Estimates, from a fitted model

NaNpAg2SeO7's room-temperature ML-estimated volume per atom V₀ is 14.86 Å^3.
Exercise 4. Use the fact that the ML-estimated atomic volume Ω of U3Ge10B2O12 is 20.4 Å³.
props['Sr2YPaO6']['ML-estimated volume per atom'] = '14.59 Å³'